* K2Zn2BiSb (space group P4mm, No. 99): ML-r2SCAN+rVV10 energy of formation -0.4 eV per atom
* a-Ge–As–Sb–Te (23 at.% Ge, 14 at.% As, 6 at.% Sb and 57 at.% Te): ML-r2SCAN+rVV10 (remark: a learned potential made the glass) density 5.4 g/cm³
* VW (space group Pmmn, No. 59): ML-r2SCAN meta-GGA energy of formation -0.1 eV per atom
* LaScO3–NaSbO3 heterointerface, pseudomorphic on BaTiO3(001): an ML model of a dielectric-dependent hybrid + spin-orbit coupling (remark: this method failed a lab check) hole barrier from the first layer into the second 0.6 eV
* KTa0.25Nb0.75O3–LaGaO3 heterointerface, pseudomorphic on LaGaO3(001): an ML model of a dielectric-dependent hybrid + spin-orbit coupling (remark: this method failed a lab check) hole barrier from the first layer into the second 0.1 eV
* orthorhombic V2C (110) contact on tetragonal ZrSiO4 (110): ML-r2SCAN+rVV10 with HSE06 band edges (remark: this method failed a lab check) electron barrier 1.4 eV
* Pm-3m SrTl(110) on Pmmn Cu3Ge(001): ML-r2SCAN+rVV10 (remark: this method failed a lab check) work of separation 1.8 J/m²
* PSb2O5 (space group Pnma, No. 62), neutral point defect V_Sb, Sb-rich limit: ML-r2SCAN+U defect formation energy 2.6 eV
* crystalline Ir3Al gate electrode on amorphous HfSiO4: ML-r2SCAN meta-GGA (remark: a learned potential made the glass; this method failed a lab check) effective work function 5.0 eV
* amorphous Hf58Ni34Si8 oxide: ML-r2SCAN+rVV10 (remark: a learned potential made the glass) density 8.1 g/cm³
* Ca3BiCu8 (space group Cm): ML-r2SCAN meta-GGA shear modulus 31 GPa
* MgZnO (Mg fraction 0.3125)–MgZnO (Mg fraction 0.125) heterointerface, pseudomorphic on ZnO(10−10): ML-HSE06 + spin-orbit coupling (remark: this method failed a lab check) hole barrier from the first layer into the second -0.2 eV
* Ho3Sc2Se2S4 (space group P-43m, No. 215): ML-DFT-LDA (remark: 4f levels left out) estimated band gap 0.0 eV
* GaHf4N3 (space group P6_3/mmc, No. 194): ML-r2SCAN meta-GGA resistivity at 300 K 41 μΩ cm
* bilayer AcTe2Cl: ML-r2SCAN+rVV10 (remark: this method failed a lab check) work of separation 0.32 J/m²
* HgYSbTe (space group I2_12_12_1, No. 24): ML-r2SCAN meta-GGA bulk modulus 47 GPa